Machine-learning estimates, not calculations

Calculations on P-6m2 WN(0001) on Fm-3m BaF2(111) with estimated r2SCAN+rVV10 (remark: this method failed a lab check: work of separation) yield an ideal work of separation of 0.89 J/m2.

With estimated r2SCAN+rVV10, we obtain for P-6m2 NbN(10-11) on Pnma MgB4(100) (remark: this method failed a lab check: work of separation) an ideal work of separation of 2.96 J/m2.